# Neural-network predictions for possibly hypothetical materials (not first-principles results)

Compound	Theory	Remark	Interfacial work of separation [J m-2]
GeTe(111) (Fm-3m) with an AlP(100) (F-43m) overlayer	ML-r2SCAN+rVV10	this method failed a lab check	1.2
Pd(111) (Fm-3m) with a ZrTe5(010) (Cmcm) overlayer, lattice match 3	ML-r2SCAN+rVV10	this method failed a lab check	1.6
ThN(100) (Fm-3m) with a ZrB2(0001) (P6/mmm) overlayer	ML-r2SCAN+rVV10	this method failed a lab check	4.0
CaTiO3(100) (Pnma) with a CaMg2N2(0001) (P-3m1) overlayer	ML-r2SCAN+rVV10	this method failed a lab check	1.0
Pm-3m HoHg(100) on Fd-3m Si(111)	ML-r2SCAN+rVV10	this method failed a lab check	3.1
I41/amd Sn(101) on P6322 Ni3N(11-21), fit 4	ML-r2SCAN+rVV10	this method failed a lab check	2.6
R-3 MgPdF6(01-12) on R3m BaTiO3(11-20)	ML-r2SCAN+rVV10	this method failed a lab check	1.0
ZrO2(110) (Fm-3m) with a TiW(110) (Fd-3m) [bcc (110)] overlayer	ML-r2SCAN+rVV10	this method failed a lab check	2.4